Machine-learning estimates for real and hypothetical materials (not first-principles results)

ML-DFT (PBEsol) predicts that cubic Hf2PaSe2 [F-43m] has an intrinsic resistivity at 300 K of 64 μΩ·cm. ML-r²SCAN+rVV10 predicts that amorphous Si18S62Ge10Te10 (remark: a learned potential made the glass) has a ρ of 2.54 g/cm3.